Neural-network predictions

compound, space group, system, theory, remark, result
4H-SiC–a-Ba₀.₇Tm₀.₃O₁.₁₅ interface, -, -, ML-r²SCAN with hybrid band edges, a learned potential made the glass; this method failed a lab check; 4f levels left out, conduction band offset (Ba₀.₇Tm₀.₃O₁.₁₅ relative to 4H-SiC) -0.32 eV
yttrium oxide sulfide, Pmn2₁, -, ML-r2SCAN, -, hole effective mass m_p* 1.16 mₑ
RbLiAc2O4, Cmcm, -, ML-r2SCAN, -, bulk elastic modulus 67 GPa
germanium–a-Hf₀.₈Ho₀.₂O₁.₆₃N₀.₁₈ interface, -, -, ML-r²SCAN with hybrid band edges, a learned potential made the glass; this method failed a lab check; 4f levels left out, conduction band offset (Hf₀.₈Ho₀.₂O₁.₆₃N₀.₁₈ relative to Ge) 2.44 eV
aluminum monotelluride, P6̄m2, -, ML-r²SCAN and r²SCAN+rVV10, -, ε_inf 7.13
rhombohedral alumina(011̄2) on rhombohedral barium titanate (112̄0), -, -, ML-r²SCAN+rVV10 with HSE06 band edges, -, E_v(Al₂O₃) - E_v(BaTiO₃) -0.03 eV
CuPd(110) coating on orthorhombic perovskite-structured sodium tantalate (120), -, -, ML-r²SCAN+rVV10, this method failed a lab check, interface separation energy 0.82 J/m2
NaSr₅GeSe₅, Pm, -, ML-r²SCAN and HSE06, -, ε_inf 5.17
CaPdSb₂, Cmcm, -, ML-r2SCAN, -, electrical resistivity at 300 K 38.4 μΩ cm
Hf₆FeMg₂, P6̄2m, -, ML-r2SCAN, -, bare plasma frequency ω_pl 2.79 eV
ZnTa2F12, C2, -, ML-r²SCAN+rVV10, -, G-modulus 14.4 GPa
copper aluminum diselenide (110) on yttrium borate (100), -, -, ML-r²SCAN+rVV10 with HSE06 band edges, -, E_v(CuAlSe₂) - E_v(YBO₃) 3.39 eV
amorphous SiO2/HfO2 with an oxide layer of 75% Pr and 25% Lu, -, -, ML-r2SCAN, a learned potential made the glass; this method failed a lab check; the HfO2 is largely crystalline, change in threshold voltage -0.523 V
CsPbPO₄, P2₁/m, -, ML-r2SCAN, -, average electron effective mass 0.92 mₑ
Ge₁₋ₓSnₓ (x = 0.09375)/InₓGa₁₋ₓP (x = 0.5625) heterojunction grown on GaAs(110), -, -, ML-HSE06 + spin-orbit coupling, this method failed a lab check, E_v(Ge₀.₉₀₆₂₅Sn₀.₀₉₃₇₅) - E_v(In₀.₅₆₂₅Ga₀.₄₃₇₅P) 1.16 eV
Ti6Si2BMo9, P-3m1, -, ML-PBEsol, -, formation energy -0.34 eV/atom
amorphous Al₀.₅₅Sr₀.₃Si₀.₁₅Ox, -, -, an ML model of a learned potential, -, ρ_mass 3.31 g/cm^3
(102) ZrRhCu₂ surface, I4/mmm, -, ML-r2SCAN, -, work function φ 4.04 eV
"amorphous Ge–Si–Te–Se (12 at.% Ge, 11 at.% Si, 56 at.% Te and 21 at.% Se)", -, -, ML-HSE06, a learned potential made the glass, predicted E_gap (excl. tail states) 1.56 eV
β-Al₀.₂₅In₀.₂₅Ga₁.₅O₃/β-AlGaO₃ heterojunction grown on β-AlGaO₃(001), -, -, an ML model of a dielectric-dependent hybrid + spin-orbit coupling, this method failed a lab check, E_v(β-Al₀.₂₅In₀.₂₅Ga₁.₅O₃) - E_v(β-AlGaO₃) 0.19 eV
InₓAl₁₋ₓP (x = 0.875)/InₓAl₁₋ₓAs (x = 0.3125) heterojunction grown on InP(001), -, -, ML-HSE06 + spin-orbit coupling, this method failed a lab check, E_v(In₀.₈₇₅Al₀.₁₂₅P) - E_v(In₀.₃₁₂₅Al₀.₆₈₇₅As) -0.20 eV
zirconium oxide, P3₁21, "tantalum atom occupying a zirconium lattice site, at the chemical potential limit most favorable to the defect", ML-r²SCAN with HSE06 band edges, further charges may be stable, formation energy with the Fermi level at midgap -0.91 eV
amorphous hafnium aluminum silicon oxynitride (Hf₀.₆₈Al₀.₂₃Si₀.₀₉O₀.₇₅₄N₀.₇₅₄), -, -, ML-r²SCAN+rVV10, a learned potential made the glass, Young modulus 167 GPa
amorphous Hf₀.₅₁Ti₀.₃₁Nb₀.₁₈Ox, -, -, ML-r²SCAN+rVV10, a learned potential made the glass, Young modulus 127 GPa